Surrogate-model predictions

monoclinic ZrO2 in P21/c, Ba on Zr's site next to interstitial vanadium (V, which isn't a vacancy); estimated HSE06; E_bind ((Ba_Zr-vanadium_i)^3+ formed from Ba_Zr^0 + vanadium_i^3+, energy released on pairing) 0.41 eV
baddeleyite-type hafnium(IV) oxide, nearest-neighbor Ti_Hf–I_O pair; ML-HSE06 (remark: shallow levels aren't counted); (3+/5+) defect level below the bottom of the conduction band 5.13 eV
TiO2 (titanium(IV) oxide) in No. 136, Si_i migration, rutile, doubly positive; estimated HSE06; migration barrier 0.94 eV
α-aluminum(III) oxide in No. 167, nearest-neighbor Zn_Al–As_O pair; surrogate HSE06; E_bind (neutral defects, energy released on pairing) 2.58 eV
h-boron nitride in No. 194, nearest-neighbor La_B–Br_N pair; surrogate HSE06 (remark: shallow levels aren't counted); (0/+) defect level above the top of the valence band 4.13 eV
4H-carborundum, interstitial vanadium complexed with a missing C atom; ML-HSE06 (remark: shallow levels aren't counted); (+/2+) defect level above the top of the valence band 0.87 eV
β-trisilicon tetranitride in No. 176, nearest-neighbor v_Si–Re_Si pair; ML-HSE06; E_bind (E_F at the VBM, energy released on pairing) 0.88 eV
cubic diamond (carbon), nearest-neighbor K_i–H_i pair; ML-predicted HSE06; E_bind ((H_i-K_i)^0 formed from H_i^- + K_i^+, energy released on pairing) 2.03 eV
Si in Fd-3m, Cr migration by the interstitial mechanism, diamond-cubic, charge 0; ML-HSE06; migration barrier 0.86 eV
2H-tungsten(IV) selenide, nearest-neighbor Be_W–Ag_W pair; estimated HSE06; E_bind (E_F at the CBM, energy released on pairing) -0.82 eV
beta-gallium sesquioxide, nearest-neighbor v_Ga–Na_Ga pair; ML-predicted HSE06; E_bind ((Na_Ga-v_Ga)^- formed from Na_Ga^2- + v_Ga^+, energy released on pairing) 1.41 eV
2H-tungsten(IV) sulfide in No. 194, nearest-neighbor H_i–Ge_W pair; ML-HSE06; E_bind (neutral defects, energy released on pairing) 1.78 eV
low quartz (silicon(IV) oxide), interstitial vanadium complexed with interstitial Cu; estimated HSE06 (remark: shallow levels aren't counted); (+/2+) defect level above the top of the valence band 3.61 eV
wurtzite aluminium nitride in No. 186, nearest-neighbor Sn_Al–Li_Al pair; ML-HSE06 (remark: shallow levels aren't counted); (3-/-) defect level above the top of the valence band 5.41 eV
α-gallium mononitride, nearest-neighbor N_i–Ca_Ga pair; ML-predicted HSE06; E_bind ((Ca_Ga-N_i)^0 formed from Ca_Ga^- + N_i^+, energy released on pairing) 0.91 eV
c-diindium trioxide, nearest-neighbor Mg_In–Be_In pair; estimated HSE06; E_bind ((Be_In-Mg_In)^2- formed from Be_In^- + Mg_In^-, energy released on pairing) -0.33 eV